Learned estimates of DFT results for real and hypothetical materials (not first-principles results).

TlBiO4 (Cm), O migration by the vacancy mechanism, path: the easiest by ML-r2SCAN+U on a learned potential's paths -> migration energy 0.68 eV
Sr₃Mg₆TaV₃Ir₆ (I4̄2m, tetragonal), (103) face by ML-r2SCAN -> work function φ 3.16 eV
Ag₂MgSnS₄ (Pmn2₁, orthorhombic), (100) face, from the bulk band edges by ML-r2SCAN -> ionization potential 6.00 eV
ScSn4In (F-43m) by ML-r2SCAN -> plasma frequency ωp 4.82 eV
a-Al0.47Si0.36Y0.17OxNy (N/(N+O) = 0.1) by an ML model of a learned potential -> density 3.17 g/cm3
PaPuO6 (I4/m) by ML-HSE06 -> high-frequency relative permittivity 4.67
La₂Sc₆VAsS₁₂ (Pmm2, orthorhombic) by ML-r2SCAN -> estimated band-gap energy 0.44 eV
GaN (0001) contacted by YIr by ML-r2SCAN with HSE06 band edges (remark: this method failed a lab check) -> n-type Schottky barrier height 0.76 eV
Mg9MnO10 (Cmmm) by ML-r2SCAN+U -> G-modulus 125 GPa
Rb₁₆Hg₈I₇Br₂₄Cl (Cm, monoclinic), (221̄) face by ML-r2SCAN -> surface energy 0.10 J/m^2
spinel MgNi₂O₄, (311) face by ML-r2SCAN -> surface energy 1.40 J/m^2
Ba₆Au₂In (Immm, orthorhombic) by ML-r2SCAN -> formation enthalpy -0.49 eV per atom
Sr3Ca3SiS8 (R-3m) by ML-r2SCAN+rVV10 -> G-modulus 32.7 GPa
ErScO₃ (Imma, orthorhombic) by ML-r2SCAN (remark: 4f levels left out) -> estimated band-gap energy 4.27 eV
Y3Rh4Pt (P4/mmm) by ML-r2SCAN -> estimated band-gap energy 0.00 eV
HfZrSeSO₂ (I222, orthorhombic) by ML-r2SCAN+rVV10 (remark: without LO-TO splitting) -> highest phonon wavenumber at q = 0 (without LO–TO splitting) 631 cm-1
GeAsSe3 (R-3), neutral As vacancy, As-rich by ML-r2SCAN+rVV10 -> ΔEf 1.35 eV
Hf₂TiPd₄Sb₄ (P1̄, triclinic) by ML-r2SCAN -> estimated band-gap energy 0.11 eV
Tl solute in hcp Co at 450 K by ML-r2SCAN -> free energy of grain boundary segregation -0.84 eV
Al27Sb26N (P1) by ML-HSE06 -> estimated band-gap energy 1.25 eV
Tc3Ni on amorphous HfO2 by ML-r2SCAN (remark: a learned potential made the glass) -> unrelaxed work of adhesion 2.39 J/m^2
YGaO₃ (Pnma, orthorhombic), Hᵢ by an ML model of the study of a defect (r2SCAN, against HSE06's band edges) (remark: further charges may be stable) -> formation energy of the defect with the Fermi level at mid-gap, under growth conditions that favour it 1.26 eV
Ba10H13NO3 (P-1) by ML-r2SCAN+rVV10 -> formation enthalpy -1.10 eV per atom
Fr₄OsPb₆O₁₃ (C222, orthorhombic), Oᵢ diffusion, ion charge: 2, path: the easiest by ML-HSE06 on a learned potential's paths -> migration energy 0.93 eV
GaAs (110) contacted by NbPd₃ by ML-r2SCAN with HSE06 band edges (remark: this method failed a lab check) -> n-type Schottky barrier height 0.59 eV
TbWN₃ (C2/c, monoclinic), (100) face, from the bulk band edges by ML-HSE06 (remark: 4f levels left out) -> ionization potential 5.60 eV
AgPdAuSiSe₄ (Iba2, orthorhombic) by ML-r2SCAN -> compression modulus 48.5 GPa
Ta4CuSiO12 (P63/mmc) by ML-r2SCAN+rVV10 -> compression modulus 180 GPa
YRu₂As₂ (I4/mmm, tetragonal) by ML-r2SCAN -> formation enthalpy -0.78 eV per atom
interface of BaZr₀.₇₅Ti₀.₂₅O₃ with La₀.₅Y₀.₅ScO₃, coherently strained to (001)-oriented LaSc₀.₂₅In₀.₇₅O₃ by an ML model of a dielectric-dependent hybrid+SOC (remark: this method failed a lab check) -> valence band offset Ev(first layer) − Ev(second layer) -0.14 eV
Ti₃Ir₂Zn (P3̄m1, trigonal), (101̄3) face by ML-PBEsol -> work function φ 4.08 eV
O₄C (Cm, monoclinic) by ML-r2SCAN, without spin-orbit coupling, over all directions -> conduction-band effective mass 9.0 m_e